Estimates from a network trained on simulations for possibly hypothetical materials (not first-principles results):

Calculations on Fe₃Si deposited on BeTe(001) with ML-r2SCAN yield an interface energy E_int of 2.3 J/m2.
Calculations on La₂CuSi(100) (space group P2₁/m, No. 11) with an ML model of the study of adsorption in HSE06+D4 (starting from r2SCAN+rVV10's structures) yield an adsorption energy of hydrogen from HSE06 with the D4 dispersion correction of -0.8 eV.
Calculations on Rb₆CeO₅ (space group Cmcm, No. 63) with ML-HSE06 yield an estimated bandgap of 3.2 eV.
Calculations on amorphous Al61Si39 oxynitride with 11% N with ML-r2SCAN (remark: a learned potential made the glass) yield a zero-frequency dielectric constant of 7.1.
With ML-r2SCAN, we obtain for Be2SrF6 (space group Immm) an electron effective mass m* of 0.6 m₀.
With ML-r2SCAN, we obtain for Ni₅Ga₂Si (space group I4/mmm, No. 139) a formation energy per atom of -0.4 eV atom⁻¹.
With ML-r2SCAN, we obtain for K₂Mg(NH₂)₄ (space group P1̄, No. 2) an electron effective mass m* of 0.5 m₀.
With ML-r2SCAN, we obtain for CdBe3Te4 (space group R32) an electron effective mass m* of 0.5 m₀.
With ML-r2SCANh, we obtain for Y2O2(O2) (space group C2/m) (remark: without LO-TO splitting) a top zone-centre optical mode of 923 cm-1.
With an ML model of a learned potential, we obtain for amorphous Si92Rh8 oxynitride with 37% N a mass density ρm of 2.8 g/cm3.
With ML-r2SCAN, we obtain for ScTi2Ir2 (space group P2/m) an unscreened plasma frequency of 3.0 eV.
With an ML model of a dielectric-dependent hybrid with spin–orbit coupling, we obtain for the CaZrO₃–LaAl₀.₅In₀.₅O₃ heterointerface, pseudomorphic on CaZrO₃(001) (remark: this method failed a lab check) a ΔEc (second layer relative to the first layer) of 0.5 eV.
Calculations on Ba4Zr6O19 (space group I23) with ML-HSE06 yield an estimated bandgap of 3.4 eV.
Calculations on Ti₆Cu₁₁C₁₁ (space group R3, No. 146) with ML-r2SCAN yield an unscreened plasma frequency of 2.6 eV.
With ML-r2SCAN, we obtain for an amorphous SiO₂/HfO₂ gate stack with 75% Po–25% Ta oxide dipole layer (remark: a learned potential made the glass; this method failed a lab check; the HfO2 is largely crystalline) a ΔVT of -0.86 V.
With ML-r2SCAN, we obtain for K2Ti6TlGe3O18 (space group C2/m) a bulk modulus K of 63 GPa.
With ML-r2SCAN, we obtain for Te in Ta at 550 K a free energy change per solute atom on segregation from the bulk to grain boundaries of -1.0 eV.
Calculations on Zr₃Si₂ deposited on ZnO(101̄0) with ML-r2SCAN with HSE06 band edges (remark: this method failed a lab check) yield a ΦBn of -0.2 eV.
Calculations on the H interstitial (Hᵢ) in NaVO₂F₂ (space group P2₁, No. 4) with ML-r2SCAN with HSE06 band edges (remark: further charges may be stable) yield an ε(+1/0) − Ev of 2.7 eV.
Calculations on Ba₂Zn(107) (space group I4/mmm, No. 139) with ML-r2SCAN yield a vacuum work function of 2.5 eV.
Calculations on SiO₂-SrO-TiO₂ glass (molar ratio 44:39:17) with ML-r2SCAN (remark: a learned potential made the glass) yield an estimated Eg including tail states of 3.4 eV.
Calculations on Bi and Sr on each other's sites in SrBiS2F (space group P4/nmm) (charge: 0) with ML-r2SCAN+rVV10 yield a formation energy of a close antisite pair of 1.2 eV.
Calculations on Li₂ZnSiSe₄ (space group I4̄, No. 82) with ML-r2SCAN+rVV10 yield an estimated bandgap of 3.1 eV.
With ML-r2SCAN+rVV10, we obtain for UGeSe₄ (space group C2/m, No. 12) an electron effective mass m* of 5 m₀.
With ML-r2SCAN, we obtain for Y₃Ga₄CoO₁₂ (space group Pm, No. 6) a bulk modulus K of 208 GPa.
Calculations on Sc₄Cu₂Ga₅ (space group Cm, No. 8) with ML-r2SCAN yield a shear modulus μ of 58 GPa.
With ML-r2SCAN+rVV10, we obtain for Dy₃Cu₆Bi₅(011) (space group Immm, No. 71) a surface energy of 0.8 J/m2.
Calculations on the MoSi₂(110)/1L-MoTe₂ junction with ML-r2SCAN+rVV10 with HSE06 band edges (remark: this method failed a lab check) yield a ΦBn of 0.5 eV.
Calculations on Bi₂Si₂O₇ (space group P2₁/c, No. 14) with ML-r2SCAN yield an ε(0) of 20.
Calculations on GdThFe₂(201̄) (space group Cm, No. 8) with ML-r2SCAN yield a vacuum work function of 3.0 eV.
With ML-r2SCAN+rVV10, we obtain for amorphous Bi58Ge32La10 oxide (remark: a learned potential made the glass) a modulus of elasticity of 52 GPa.
Calculations on SrInHgSbO6 (space group Pc) with ML-r2SCAN+U yield an electron effective mass m* of 0.27 m₀.